# Estimates from a network trained on simulations for possibly hypothetical materials

formula & space group & case & functional & remark & ionization potential (IP) [eV] \\
\hline
La2TiVN5 & Cmc21 & (041) surface & ML-r²SCAN+rVV10 & - & 4.11 \\
PHO3 & P-1 & (10-1) surface & ML-r²SCAN+rVV10 & - & 8.44 \\
AuGeSe3 & P-1 & (1-12) surface & ML-r²SCAN+rVV10 & - & 5.66 \\
ZrLi5As3 & P21/c & (10-2) surface & ML-r2SCAN & - & 3.73 \\
FeMn2NaO4 & Pmn21 & (230) surface & ML-r²SCAN+U & - & 3.86 \\
NdCuO3 & Pnma & (013) surface & ML-r²SCAN+U & 4f levels left out & 5.93 \\
NbAsO5 (niobyl arsenate) & Cmc21 & (100) surface & ML-r2SCAN & - & 8.57 \\
Gd10Po6O27 & P-42m & (001) surface & ML-r2SCAN & - & 4.76 \\
Ti2Hf4Sr9S21 & Imm2 & (100) surface & ML-r2SCAN & - & 5.20 \\
LaInTe2P2S10 & P21/c & (12-1) surface & ML-r2SCAN & - & 6.08 \\
C9H13N5O6 & P-1 & (010) surface & ML-r2SCAN & - & 5.82 \\
PtO2 (platinic oxide) & Pmmn & (001) surface & ML-r2SCAN & - & 7.15 \\
HfTi4O10 & P-421m & (001) surface & ML-r2SCAN & - & 7.67 \\
NiBa2F6 & I4/mmm & (114) surface & ML-r²SCAN+U & - & 7.02 \\
Hg2ZnTe2S & Cmc21 & (100) surface & ML-r²SCAN+rVV10 & - & 5.41 \\
C15H15NO3 & P21 & (101) surface & ML-r2SCAN & - & 5.56 \\